GaN (P63mc), interstitial H by ML-DD-RSH-CAM (remark: further charges may be stable) => (0/+) defect level above the top of the valence band 3.40 eV
BaPdTe (I41md), O on Te's site by ML-DD-RSH-CAM (remark: further charges may be stable) => (0/+) defect level above the top of the valence band 0.09 eV